{"formula": "BaTaF7", "sg": "P2_1/m, No. 11", "case": "vacancy on the F sublattice", "xc": "ML-HSE06", "remark": "further charges may be stable", "E(+/0) - E_VBM [eV]": 6.65}
{"formula": "SrSc2ZrO6", "sg": "R3", "case": "O vacancy", "xc": "ML-r2SCAN with HSE06 band edges", "remark": "further charges may be stable", "E(+/0) - E_VBM [eV]": 4.29}
{"formula": "LuVO4", "sg": "I4_1/a, No. 88", "case": "substitutional Cl impurity at the O site", "xc": "ML-HSE06", "remark": "further charges may be stable", "E(+/0) - E_VBM [eV]": 2.46}
{"formula": "Bi2MnScO6", "sg": "P2_1/c, No. 14", "case": "substitutional Cl impurity at the O site", "xc": "ML-r2SCAN with HSE06 band edges", "remark": "further charges may be stable", "E(+/0) - E_VBM [eV]": 2.11}
{"formula": "Ca3PbO4F10", "sg": "Pm, No. 6", "case": "vacancy on the Ca sublattice", "xc": "ML-r2SCAN with HSE06 band edges", "remark": "further charges may be stable", "E(+/0) - E_VBM [eV]": 0.78}
{"formula": "YP5", "sg": "P2_1/m, No. 11", "case": "substitutional Si impurity at the P site", "xc": "ML-HSE06", "remark": "further charges may be stable", "E(+/0) - E_VBM [eV]": 0.20}
{"formula": "Ba4Sb6O19", "sg": "I23, No. 197", "case": "substitutional Si impurity at the Sb site", "xc": "ML-HSE06", "remark": "further charges may be stable", "E(+/0) - E_VBM [eV]": 0.54}
{"formula": "Gd4Hf3O12", "sg": "P-1, No. 2", "case": "vacancy on the Gd sublattice", "xc": "ML-r2SCAN with HSE06 band edges", "remark": "further charges may be stable", "E(+/0) - E_VBM [eV]": 1.14}
{"formula": "Sr3Al2As4", "sg": "C2/c, No. 15", "case": "interstitial As", "xc": "ML-r2SCAN+rVV10 with HSE06 band edges", "remark": "further charges may be stable", "E(+/0) - E_VBM [eV]": 0.35}
{"formula": "brownmillerite Sr2ScGaO5", "case": "substitutional Ni impurity at the Sc site", "xc": "ML-HSE06", "remark": "further charges may be stable", "E(+/0) - E_VBM [eV]": 0.28}
{"formula": "Ga3O3N", "sg": "P-3", "case": "Ga on N's site", "xc": "ML-HSE06", "remark": "further charges may be stable", "E(+/0) - E_VBM [eV]": 2.95}
{"formula": "CaMg(CO3)2", "sg": "R-3, No. 148", "case": "substitutional La impurity at the Ca site", "xc": "ML-DD-RSH-CAM", "remark": "further charges may be stable", "E(+/0) - E_VBM [eV]": 7.73}